Estimated by a model fitted to DFT

{"compound": "diamond cubic Si", "space_group": "Fd-3m", "system": "extra Co atom between lattice sites next to one F atom in an interstitial position", "method": "ML-predicted HSE06", "binding energy (positive if they attract) (Co_i(+1) + F_i(+1) → Co_i–F_i(+2)) [eV]": -0.14}
{"compound": "Al2O3", "system": "+1 state of P(i), θ-phase", "method": "ML-predicted r2SCAN", "migration barrier [eV]": 0.64}
{"compound": "beta-Si3N4", "space_group": "P63/m", "system": "O replacing a N atom beside Ga on the Si site", "method": "surrogate HSE06", "binding energy (positive if they attract) (between neutral defects) [eV]": 4.87}
{"compound": "rhombohedral LaAlO3", "space_group": "R-3c", "system": "O monovacancy and Na at a site normally held by Al on neighbouring sites", "method": "ML-estimated HSE06", "remark": "shallow levels aren't counted", "transition level above valence band (0/-1) [eV]": 4.02}